Approximate values from a learned model for materials that may not exist (not calculations):

RhGe (P6/mmm); ML-DFT-r2SCAN; minimum plasma energy ħω_p: 2.51 eV
La<sub>4</sub>Sc<sub>2</sub>Ni<sub>4</sub>Sb<sub>3</sub>Te<sub>3</sub>Pt<sub>4</sub> (P-4m2); ML-DFT-r2SCAN; cohesive energy with SOC: 4.90 eV per atom
Nb<sub>8</sub>C<sub>5</sub>N<sub>3</sub> (R-3m); ML-DFT-r2SCAN; optical reflectivity R at 633 nm: 67.7 %
La<sub>3</sub>Tl<sub>3</sub>Te<sub>2</sub>Mo<sub>2</sub>Se<sub>8</sub> (R-3m), As<sub>Se</sub>; ML-r2SCAN+rVV10, against HSE06's band edges; deepest defect transition level, from the nearer of the VBM and CBM: 0.287 eV
ScCl<sub>3</sub> (P6<sub>3</sub>/mmc); ML-r2SCAN+rVV10; total magnetic moment per atom: 0.000 μB/atom
YAu2Zn5 (Immm); ML-DFT-r2SCAN; absorptive part of the interband relative permittivity at 0.75 eV: 57
La<sub>4</sub>Y<sub>2</sub>O<sub>9</sub> (I-4), at 300 kelvin; ML-DFT-r2SCAN; lattice thermal diffusivity α<sub>L</sub>: 1.94 mm²/s
TmB5O8(OH)2 (Fdd2); ML-DFT-r2SCAN; highest piezoelectric harvester figure of merit: 2.89 GPa
CaRh3PtGa (P-6m2); ML-DFT-r2SCAN; ρ: 10.0 g/cc
Sr<sub>4</sub>SeF (P2/m); ML-r2SCAN+rVV10; CIE L*: 64.9
Sr<sub>4</sub>CaSc<sub>2</sub>O<sub>6</sub>Se<sub>2</sub> (P-4m2); ML-r2SCAN shifted to the HSE06 gap; refractive index in the long-wavelength limit: 2.05
CaAgSb (Pnma); ML-DFT-r2SCAN; elastic stiffness constant C<sub>12</sub>: 33 GPa